Values estimated by a neural network (not simulated directly).

With ML-r²SCAN, we obtain for Tl<sub>2</sub>ZrTe<sub>3</sub> (P2<sub>1</sub>/m, #11) (remark: without LO-TO splitting) a top optical phonon of 187 cm-1.
With ML-r²SCAN, we obtain for BaHfBr<sub>2</sub>NF<sub>9</sub> (I-4, #82) (remark: without LO-TO splitting) a top optical phonon of 1106 cm-1.
With ML-r²SCAN+U, we obtain for CoMnGaO<sub>4</sub> (P4<sub>1</sub>22, #91) (remark: without LO-TO splitting) a top optical phonon of 680 cm-1.
Calculations on Tl<sub>3</sub>Cr<sub>3</sub>As<sub>2</sub>Rh<sub>2</sub>Se<sub>8</sub> (C2/c, #15) with ML-r²SCAN+rVV10 (remark: without LO-TO splitting) yield a top optical phonon of 282 cm-1.
Calculations on ordered MgGeSe<sub>1.2</sub>S<sub>0.8</sub> (Cmc2<sub>1</sub>, #36) with ML-r²SCAN (remark: without LO-TO splitting) yield a top optical phonon of 344 cm-1.
Calculations on LaBS<sub>3</sub>O<sub>12</sub> (C2/c, #15) with ML-r²SCANh (remark: without LO-TO splitting) yield a top optical phonon of 1426 cm-1.
Calculations on Al<sub>4</sub>CrSi<sub>3</sub> (I4/mcm, #140) with ML-r²SCAN (remark: without LO-TO splitting) yield a top optical phonon of 451 cm-1.
Calculations on ordered TmZrTa<sub>0.5</sub>Nb<sub>0.5</sub>O<sub>6</sub> (P2, #3) with ML-PBE0 (remark: without LO-TO splitting) yield a top optical phonon of 834 cm-1.
Calculations on Si<sub>2</sub>H<sub>6</sub>C<sub>10</sub>NO<sub>3</sub> (P1, #1) with ML-r²SCAN (remark: without LO-TO splitting) yield a top optical phonon of 3295 cm-1.
Calculations on Cs<sub>9</sub>Sn<sub>14</sub>AuCl<sub>36</sub> (I4/mcm, #140) with ML-r²SCAN+rVV10 (remark: without LO-TO splitting) yield a top optical phonon of 281 cm-1.
Calculations on Y<sub>2</sub>MgTe<sub>4</sub> (Fd-3m, #227) with ML-r²SCAN+rVV10 (remark: without LO-TO splitting) yield a top optical phonon of 236 cm-1.
With ML-r²SCAN+rVV10, we obtain for Mg7GeSb4As10 (P212121) (remark: without LO-TO splitting) a top optical phonon of 303 cm-1.
Calculations on K<sub>2</sub>NbF<sub>6</sub> (P-3m1, #164) with ML-r²SCAN (remark: without LO-TO splitting) yield a top optical phonon of 587 cm-1.
Calculations on CoNiPo<sub>2</sub> (I-4m2, #119) with ML-r²SCAN (remark: without LO-TO splitting) yield a top optical phonon of 221 cm-1.
Calculations on Gd<sub>4</sub>VBiMo<sub>2</sub>O<sub>16</sub> (P-3m1, #164) with ML-r²SCAN (remark: without LO-TO splitting) yield a top optical phonon of 933 cm-1.
Calculations on Cu<sub>3</sub>B<sub>7</sub>O<sub>13</sub>F (R3c, #161) with ML-r²SCAN+U (remark: without LO-TO splitting) yield a top optical phonon of 1373 cm-1.